Zr5Sc2Cu4Ni3 [Immm] by ML-r2SCAN -> estimated band gap 0.0 eV
OPt [Cmcm] by ML-r2SCAN -> estimated band gap 0.0 eV
SrPdPtBi2 [P21/m] by ML-r2SCAN+rVV10 -> estimated band gap 0.0 eV
ZrAgZnIn [Pmmm] by ML-r2SCAN -> estimated band gap 0.0 eV
Zn2Al2O5 [P21] by ML-r2SCAN -> estimated band gap 3.1 eV
Cs2Sc2Ti3O10 [P21/c] by ML-r2SCAN+U+rVV10 -> estimated band gap 3.4 eV
Mg6PtZn [I4/mmm] by ML-r2SCAN -> estimated band gap 0.0 eV
YZrZn6 [P6mm] by ML-r2SCAN -> estimated band gap 0.0 eV
Sc2Ta4NiGeTe [P21/m] by ML-r2SCAN+rVV10 -> estimated band gap 0.0 eV
ScVOs2 [Fm-3m] by ML-r2SCAN -> estimated band gap 0.0 eV
BiCoO(AsO4) [P-1] by ML-r2SCAN+rVV10 -> estimated band gap 1.8 eV
CoNi2TeO6 [Pnnm] by ML-r2SCAN+U -> estimated band gap 2.0 eV
CaOsSi [P4/nmm] by ML-PBEsol -> estimated band gap 0.0 eV
Nb6Zn9Bi3Pd2 [P4/nmm] by ML-r2SCAN+rVV10 -> estimated band gap 0.0 eV
Zr4Sc2Zn9Pd7 [I222] by ML-r2SCAN -> estimated band gap 0.0 eV
Sc5Co4Pd [P4/mmm] by ML-r2SCAN -> estimated band gap 0.0 eV